Calculated results with some random noise added

approximate r2SCAN run on wurtzite AlN, interstitially diffusing Sb with charge -1 (remark: r2SCAN's barrier changed by +0.52 eV from the smaller supercell to the larger, so it may not be converged in the cell's size) finished: migration barrier (within the (0 0 1) plane) = 2.1 eV
approximate HSE06 run on GeO2 (P42/mnm), F_O–V_O pair in charge state +3, rutile (remark: The guest and the vacancy have formal charges of one sign, so they may repel, and be kept together only by the definition) finished: diffusion barrier (along [0 0 1]) = 1.67 eV